compound, space group, case, theory, remark, result
Lu12CoTa3O28, P1, -, ML-r2SCAN meta-GGA, -, static relative permittivity 20.6
Mg0.91Ni0.09 glass (ρ = 2.433 g/cm³), -, -, ML-r2SCAN+rVV10, a learned potential made the glass, formation energy per atom 0.18 eV per atom
Ga3Rh4Si, R-3m, (10-11) face, ML-r2SCAN meta-GGA, -, specific surface energy 1.29 J m⁻²
Sr3InO, P63/mmc, -, ML-r2SCAN+rVV10, -, intraband plasma frequency 2.33 eV
TlBi7Te8SeS3, P2_12_12, -, ML-r2SCAN+rVV10, -, bulk modulus K 30.5 GPa
Ta2Sn, P4/nmm, -, ML-r2SCAN meta-GGA, -, estimated energy band gap 0.00 eV
"amorphous SiTiYOxNy (Si:Ti:Y = 42:36:22, O:N = 80:20)", -, -, ML-HSE06 hybrid DFT, a learned potential made the glass, estimated Eg including tail states 3.46 eV
amorphous Si27Se73, -, -, ML-r2SCAN+D3, a learned potential made the glass, formation energy per atom -0.31 eV per atom
Sr2Mg12Si7, Amm2, -, ML-r2SCAN meta-GGA, -, bulk modulus K 55 GPa
Fr2Zr(PO4)2, P-3m1, Mn_{Zr} defect, ML-r2SCAN with HSE06 band edges, further charges may be stable, trap level Et − Ev (+/0) 0.80 eV
C6H21BN3P, Cc, -, ML-HSE06 hybrid DFT, -, estimated energy band gap 6.12 eV
Fr3InP2, Ibam, -, ML-r2SCAN+rVV10, without LO-TO splitting, highest phonon wavenumber at q = 0 (without LO–TO splitting) 262 cm^-1